Compound	Symmetry	Method	Remark	Highest Γ-point phonon frequency [cm⁻¹]
CdMn₃CrO₈	Cm, No. 8	ML-r²SCAN+U	without LO-TO splitting	682
HgCl (dimercury dichloride)	Pa-3, No. 205	ML-r²SCAN	without LO-TO splitting	245
Cs11BaYZr5P12	P1	ML-r²SCAN	without LO-TO splitting	395
Ca₂Ge₃B₄C₁₅	F-43m, No. 216	ML-r²SCAN	without LO-TO splitting	1682
CsY₃ThCoNi₂C₉	Pmn2₁, No. 31	ML-r²SCAN	without LO-TO splitting	1669
Ca₂Mo₃O₈	P-1, No. 2	ML-r²SCAN+U	without LO-TO splitting	692
PtC	Pnma	ML-r²SCAN	without LO-TO splitting	899
PtAg	Pnma, No. 62	ML-r²SCAN	without LO-TO splitting	194
CaZnF₆	R-3, No. 148	ML-r²SCAN+U	without LO-TO splitting	546
CuInHfS₃	P2₁/m, No. 11	ML-r²SCAN	without LO-TO splitting	327
CaGeF₆	R-3, No. 148	ML-r²SCAN	without LO-TO splitting	642
PtCrNbO6	P312	ML-r²SCAN	without LO-TO splitting	755
AlZrTaO6	P42nm	ML-r²SCAN	without LO-TO splitting	844
Cs₃RuF₆	C2/m, No. 12	ML-r²SCAN	without LO-TO splitting	525
Ni₃O₄	I4₁/amd, No. 141	ML-r²SCAN+U	without LO-TO splitting	656
Sc₅Zn₂Tc₃O₂₀	R3m, No. 160	ML-r²SCAN0	without LO-TO splitting	954